Machine-learning estimates for materials that may not exist (not calculations):

lithium carbodiimide (I4/mmm, No. 139), substitutional Pd impurity at the Li site (PdLi)
functional: ML-r2SCAN with HSE06 band edges
remark: further charges may be stable
trap depth Ec − Et (1+/0): 2.83 eV

Sc4GeTeO2 (P2/m, No. 10)
functional: ML-DFT (r2SCAN)
interband imaginary permittivity ε″ at 3 eV: 9.0

Np2ZnRb2Se6 (C2/m, No. 12)
functional: ML-r2SCAN+rVV10
ΔEf with SOC: -1.43 eV atom⁻¹

PtZn2 (Pbca), S on Zn's site, in the growth that favours it most
functional: ML-r2SCAN with HSE06 band edges
remark: further charges may be stable
formation energy in the -1 charge state with the Fermi level at the valence band maximum: 3.14 eV

CoMn3Sc2 (P63/mmc, No. 194)
functional: ML-DFT (r2SCAN)
TCW: -638 K

GeIrO4 (Pc, No. 7)
functional: ML-DFT (r2SCAN)
magnetic moment per atom: 0.000 μ_B/atom

Cu2AlCs2Te5O11 (C2, No. 5)
functional: ML-r2SCAN+U
largest atomic magnetic moment: 0.56 μB

Ba2B3C15 (P63/mmc)
functional: ML-DFT (r2SCAN)
interband imaginary permittivity ε″ at 5 eV: 2.67